* (001)-oriented Si2LuRuO6 surface [P2_1/c, No. 14], from the bulk band edges: ML-HSE06 ionization potential 5.70 eV
* melt-quenched amorphous SiYAlON (24.9 at.% Si, 5.8 at.% Y, 5.8 at.% Al, 55.8 at.% O and 7.6 at.% N): ML-r²SCAN (remark: a learned potential made the glass) formation energy -2.82 eV/atom
* Cd5OS4 [I-4m2], Be on Cd's site: ML-r²SCAN with HSE06 band edges (remark: further charges may be stable) transition level above valence band (0/-1) 2.40 eV
* In0.125Al0.3125Ga0.5625N/Ga0.375Al0.625N, coherently strained to (0001)-oriented AlN: ML-HSE06 + SOC (remark: this method failed a lab check) hole barrier from the first layer into the second 0.54 eV
* Sr2Al2SiO7 [P2_1, No. 4]: ML-r²SCAN mean lattice thermal conductivity with one isotope of each element at 300 K by the Boltzmann equation in r2SCAN 4.2 W/(m K)
* ordered Mg0.5Zn0.25Cd0.25Se0.25S0.75 [C2/c, No. 15]: ML-r²SCAN+rVV10 bulk modulus 61 GPa
* melt-quenched amorphous zinc zirconium tantalum oxide (Zr/(Zn+Zr+Ta) = 0.21, Ta/(Zn+Zr+Ta) = 0.07): ML-r²SCAN+rVV10 (remark: a learned potential made the glass) formation energy -2.26 eV/atom
* scandium carbide (Sc5C2) [R-3m, No. 166], (C_Sc + Sc_C) defect complex, charge: 0: ML-r²SCAN energy to exchange two nearby atoms 7.64 eV